BaZrO3/CaZr0.5Ge0.5O3 on LaInO3(001) by an ML model of a dielectric-dependent hybrid+SOC (remark: this method failed a lab check) → conduction band offset of the second layer with respect to the first layer 0.7 eV
cubic Ga4WTi3 [F-43m, #216] by ML-DFT-r2SCAN → bulk elastic modulus 143 GPa
strontium-lanthanum amorphous alloy (82 at.% Sr and 18 at.% La) by ML-DFT-r2SCAN (remark: a learned potential made the glass) → formation energy per atom 0.1 eV/atom
hexagonal MnSrGeO5 [P63/mmc, #194] by ML-DFT-r2SCAN → isotropic average of the lattice thermal conductivity tensor at 300 K without isotopic disorder (phonon Boltzmann equation, r2SCAN meta-GGA) 9 W m⁻¹ K⁻¹
sodium antimonate–YGa0.5In0.5O3 heterointerface (substrate: La0.5Bi0.5AlO3(001)) by an ML model of a dielectric-dependent hybrid+SOC (remark: this method failed a lab check) → valence band offset of the first layer with respect to the second layer -1.0 eV
KNa2TlI4 [P2/m] by ML-r2SCAN+rVV10 → hole mass 1.3 m0
cubic AlAuPa(210) [F-43m, #216] by ML-DFT-r2SCAN → vacuum work function 3.7 eV
amorphous Y-doped ZrO2 (5 cation % Y) by ML-r2SCAN with HSE06's shift (remark: a learned potential made the glass; this method failed a lab check) → predicted optical band gap (Tauc) 5.1 eV
cubic TlLi2Sb(111) [Fm-3m, #225] by ML-r2SCAN+rVV10 → E_vac − E_VBM 3.5 eV
rhombohedral Mn3B15O2 [R-3m, #166] by ML-DFT-r2SCAN (remark: without LO-TO splitting) → top zone-centre optical mode 1130 cm⁻¹
amorphous Ge56Ta32Ti12 oxide by ML-r2SCAN+rVV10 (remark: a learned potential made the glass) → formation energy per atom -2.3 eV/atom
amorphous Si74Sr26 oxide by ML-r2SCAN+rVV10 (remark: a learned potential made the glass) → formation energy per atom -3.1 eV/atom
cubic Be4B6O13 [I-43m, #217] by ML-DFT-HSE06 → ΔEf -2.6 eV/atom
calcium sulfide (100)/gold(110) interface, lattice match 3 by ML-r2SCAN+rVV10 (remark: this method failed a lab check) → work of interfacial separation 1.1 J m⁻²
rhombohedral Ta4K2O11(10-11) [R-3c, #167] by ML-DFT-r2SCAN → E_vac − E_VBM 6.2 eV
orthorhombic Ti3HfSi4Se4 [Pmma, #51] by ML-DFT-r2SCAN → G-modulus 41 GPa
monoclinic TiFe2CdLi4O8 [C2/m, #12] by ML-DFT-r2SCAN → predicted band gap Eg 1.5 eV
UWO6 [Cmmm] by ML-r2SCAN and r2SCAN+rVV10 → static εr 37
hexagonal Al3PtSc3Si2 [P-62m, #189] by ML-DFT-r2SCAN → bulk elastic modulus 119 GPa
amorphous gallium-silicon-tellurium-selenium (15 at.% Ga, 3 at.% Si, 32 at.% Te and 50 at.% Se) by ML-r2SCAN+D3 (remark: a learned potential made the glass) → formation energy per atom -0.2 eV/atom
TaMoN(001)/strontium oxide (100) interface by ML-r2SCAN+rVV10 with HSE06 band edges (remark: this method failed a lab check) → φBn 0.8 eV
Ag2CuPSe4 [I-4] by ML-DFT-r2SCAN → predicted band gap Eg 0.6 eV
a-SiO2/a-HfO2 (oxide layer: 75% Gd + 25% Sn) by ML-DFT-r2SCAN (remark: a learned potential made the glass; this method failed a lab check; the HfO2 is largely crystalline) → ΔVth -0.36 V
trigonal IrTl2F6 [P-3m1, #164], temperature: 300 K by ML-r2SCAN+U → lattice thermal conductivity without isotope scattering 0.6 W m⁻¹ K⁻¹
AlSe [P63/mmc], P on Se's site, in the growth that favours it most by ML-r2SCAN+rVV10 with HSE06 band edges (remark: further charges may be stable) → defect formation energy E^f for a mid-gap Fermi level 0.9 eV
solid solution of thallium in iridium at a temperature of 750 K by ML-DFT-r2SCAN → free energy of grain boundary segregation -1.1 eV
monoclinic Na3O2F4 [C2, #5] by ML-DFT-HSE06 → predicted band gap Eg 2.4 eV
rhombohedral ordered In1.5Al0.5O3 [R-3, #148], indium-site tin by ML-DFT-HSE06 (remark: further charges may be stable) → charge-state transition level (+/0) referenced to the VBM 3.3 eV
orthorhombic WNb2O8 [Pmn21, #31], temperature: 300 K by ML-DFT-r2SCAN → lattice thermal conductivity without isotope scattering 5 W m⁻¹ K⁻¹
GaPSb (Sb fraction 0.0625)–GaPSb (Sb fraction 0.1875) heterointerface (substrate: GaAs(001)) by ML-HSE06+SOC (remark: this method failed a lab check) → valence band offset of the first layer with respect to the second layer -0.1 eV
a-(Si0.65Zr0.19Ge0.16)O2 by ML-DFT-r2SCAN (remark: a learned potential made the glass) → εs 5.7
cubic SnS2(111) [Fd-3m, #227], from the bulk band edges by ML-DFT-HSE06 → E_vac − E_VBM 6.7 eV